README: all listed values are machine-learned estimates of what the stated method would give and should not be cited as calculations or measurements. Some random noise has been added.

We consider one Sc atom in place of a host Mo atom and a vacancy left by a missing Se atom on neighbouring sites in monolayer MoSe2, for which the ML-estimated HSE06 pairing energy (isolated neutral defects minus neutral pair, positive if bound) is 1.6 eV.
With the ML-estimated HSE06 functional, the defect-pair binding energy (all species neutral, positive for attraction) for Cr at a site normally held by Ti in the first coordination shell of As substituting for Ti in rutile TiO2 works out to about 2.7 eV.
The table lists the ML-estimated r2SCAN segregation energy (energy change on moving the dopant from inside the semiconductor to its most stable interface site) for Cr at an interstitial site at the interface of NiSi2 (fluorite type) on Ge(001) (remark: an idealized interface) as -3.1 eV.
As for In substituting for Al paired with the V_As defect at nearest-neighbour distance in zinc-blende AlAs (remark: all defects neutral), the defect-defect binding energy with ML-estimated HSE06 comes out at 1.2 eV.
For a single C atom replacing O and interstitial Mn on neighbouring sites in α-Al2O3, the ML-estimated HSE06 pair stabilization energy (energy saved by combining two neutral defects into a neutral complex) is 5.9 eV.
Modelling a complex of one vacancy and two N and two Se on adjoining lattice sites in germanium (remark: all defects neutral) with ML-estimated HSE06, one finds that the total cluster binding energy is 8.22 eV.
Entry for one Pd atom in an interstitial position adjacent to Mg on the B sublattice in BN (P63/mmc): ML-estimated HSE06 binding energy (cost of moving the two defects far apart, all species neutral) = 5.3 eV.
The ML-estimated r2SCAN value of the energy of segregation (dopant at the optimal interface site minus dopant in the semiconductor) for a single Sc interstitial placed at the Sc3Si5-on-Si(001) interface (remark: an idealized interface) is -0.7 eV.
Here the segregation energy per dopant atom for the Mg_Si substitutional defect at the interface of Si(001) with an overlayer of Rh2Sb (relaxed from COD 7222905) (remark: an idealized interface) is given by ML-estimated r2SCAN as about -3.1 eV.
